Estimated by a model fitted to DFT

## Mg2Si(110) (Fm-3m) with a Nb(110) (Im-3m) overlayer
ML-predicted r²SCAN+rVV10 results
remark: this method failed a lab check: work of separation
interfacial work of separation: 2.99 J/m2

## Pnnm Ti2Se(110) on Fm-3m Na2Se(110)
ML-predicted r²SCAN+rVV10 results
remark: this method failed a lab check: work of separation
interfacial work of separation: 1.06 J/m2

## GaAs(110) (F-43m) with a Pd4Se(100) (P-421c) overlayer
ML-predicted r²SCAN+rVV10 results
remark: this method failed a lab check: work of separation
interfacial work of separation: 2.35 J/m2

## TaTe2(20-1) (C2/m) with a ZrMo2(100) (Fd-3m) overlayer
ML-predicted r²SCAN+rVV10 results
interfacial work of separation: 2.03 J/m2

## FeSi(110) (P213) with a Mo(111) (Im-3m) overlayer
ML-predicted r²SCAN+rVV10 results
remark: this method failed a lab check: work of separation
interfacial work of separation: 4.42 J/m2

## InS(100) (Pnnm) with a Gd2BiO2(101) (I4/mmm) overlayer
ML-predicted r²SCAN+rVV10 results
remark: this method failed a lab check: work of separation
interfacial work of separation: 0.9 J/m2

## Ta(110) deposited on IrO2(100) (rutile structure)
ML-predicted r²SCAN+rVV10 results
remark: this method has passed no lab check, and failed one on pairs that react
interfacial work of separation: 5.5 J/m2

## Mg3Sb2(0001) (P-3m1) with a Sr2ZnN2(001) (I4/mmm) overlayer
ML-predicted r²SCAN+rVV10 results
interfacial work of separation: 1.45 J/m2

## CuAu(101) (P4/mmm) with a TaTe2(20-1) (C2/m) overlayer
ML-predicted r²SCAN+rVV10 results
interfacial work of separation: 1 J/m2

## Os(0001) on GaN(11−20) (wurtzite structure)
ML-predicted r²SCAN+rVV10 results
remark: this method failed its lab check
interfacial work of separation: 2.56 J/m2

## Ba(110) deposited on Al-terminated LiAlO2(101) (γ-LiAlO2 structure)
ML-predicted r²SCAN+rVV10 results
remark: this method failed a lab check: a work of adhesion's change between two substrates
interfacial work of separation: 1.63 J/m2

## R-3m CaCN2(11-20) on Fm-3m AgCl(110)
ML-predicted r²SCAN+rVV10 results
interfacial work of separation: 0.71 J/m2